Estimated by a model fitted to DFT

According to ML-predicted HSE06, Au(i), q = +1 in GaP (zinc-blende) has a migration enthalpy of 0.52 eV.
At the surrogate HSE06 level, Zn at a site normally held by Ge immediately neighbouring one Cl atom in an interstitial position in germanium shows an equilibrium binding energy at the conduction band's bottom of 0.92 eV.
According to surrogate HSE06, the 1NN complex of one Cd atom in place of a host Hf atom with F on the O sublattice in monoclinic HfO2 (P21/c) has a binding energy at E_F = mid-gap of 0.99 eV.
According to ML-estimated HSE06, a complex of an As_O substitution and an extra, interstitial Ni atom in zircon-type HfSiO4 has a complex binding energy, As_O(0) + Ni_i(+1) → As_O–Ni_i(+1) of 1.59 eV.
At the estimated HSE06 level, the 1NN complex of substitutional Pt on the C site with the F_i defect in C (Fd-3m) shows a binding energy (positive if they attract) (Fermi level at the conduction band's bottom) of -0.26 eV.
According to estimated HSE06, a complex of Nb on the Si site and O on the N site in β-Si3N4 has a binding energy in the neutral charge state of 1.75 eV.
At the ML-HSE06 level, the Cl_N-Fe_Ga pair in α-GaN shows a binding energy of the complex formed via Cl_N(+2) + Fe_Ga(-1) → Cl_N–Fe_Ga(+1) of 1.66 eV.
At the estimated r2SCAN level, Cl migration by the interstitial mechanism in Y2O3 (Ia-3) (bixbyite, charge +1) shows a migration barrier of 1.58 eV.
At the ML-predicted HSE06 level, a Mn_Hf substitution next to a fluorine interstitial in HfZrO4 (Pc) (an ordered alloy) (remark: shallow levels aren't counted) shows a transition level above valence band (+1/0) of 0.85 eV.
At the estimated HSE06 level, an extra, interstitial Cl atom next to a K interstitial in 4H-SiC shows a binding energy when E_F lies at the valence band's top of -0.03 eV.
At the ML-HSE06 level, Ca on Zr's site next to S on O's site in monoclinic ZrO2 shows a binding energy when E_F lies at the host's own trapped hole's level of 1.68 eV.
According to ML-estimated HSE06, iron hopping via vacancies in Si (Fd-3m) (diamond-cubic, on Si's site, paired with a vacancy of Si, charge -2) has a migration energy of 1.58 eV.
At the surrogate HSE06 level, the 1NN complex of Y occupying one Al site with substitutional Sr on the Al site in wurtzite AlN (remark: shallow levels aren't counted) shows a location of ε(+1/0) above the valence band edge of 0.78 eV.
According to surrogate HSE06, the first-neighbour pair formed by the Na_i defect and the Si-on-Zn substitution in wurtzite ZnO has a binding energy with pair and constituents neutral of -1.04 eV.
At the estimated HSE06 level, an extra, interstitial F atom beside In on the Ga site in zinc-blende GaSb shows a binding energy (positive if they attract) (In_Ga(0) + F_i(-1) → In_Ga–F_i(-1)) of 0.02 eV.
According to ML-predicted HSE06, a single Sb atom replacing B with W occupying one B site as its nearest neighbour in cubic BN has a binding energy (positive if they attract) (Sb_B(0) + W_B(-1) → Sb_B–W_B(-1)) of 1.67 eV.
According to ML-HSE06, the Fe_Si-Cu_i pair in α-quartz SiO2 has a binding energy evaluated at the valence band's top of -0.32 eV.
According to ML-estimated HSE06, the nearest-neighbour configuration of the F interstitial and S occupying one O site in zircon, ZrSiO4 has a binding energy (positive if they attract) (S_O(+2) + F_i(+1) → S_O–F_i(+3)) of 3.24 eV.
According to estimated HSE06, Al on Ga's site next to W on Ga's site in beta-Ga2O3 (C2/m) (remark: shallow levels aren't counted) has a transition level for +3/+2 relative to the VBM of 1.79 eV.
According to surrogate HSE06, Te substituting for O immediately neighbouring the Ga monovacancy in InGaZnO4 (P2/m) (an ordered alloy) has a fixed-charge binding energy for Te_O(+4) + v_Ga(0) → Te_O–v_Ga(+4) of 5.85 eV.
According to estimated HSE06, the K interstitial in the first coordination shell of Ga on the P sublattice in cubic InP (F-43m) (remark: shallow levels aren't counted) has an energy of the +1/0 transition below the conduction band bottom of 0.79 eV.
At the surrogate HSE06 level, the Ge_In-Sc_In pair in bixbyite In2O3 shows a binding energy (positive if they attract) (Ge_In(+1) + Sc_In(+1) → Ge_In–Sc_In(+2)) of -0.05 eV.
At the ML-estimated HSE06 level, substitutional indium on the aluminum sublattice next to a silicon atom occupying an aluminum site in α-Al2O3 shows a binding energy (positive if they attract) (In_Al(-2) + Si_Al(-1) → In_Al–Si_Al(-3)) of 0.89 eV.
At the ML-HSE06 level, the Cu_Sn-Li_i pair in rutile SnO2 (remark: shallow levels aren't counted) shows a thermodynamic -1/-2 level above the valence band of 1.62 eV.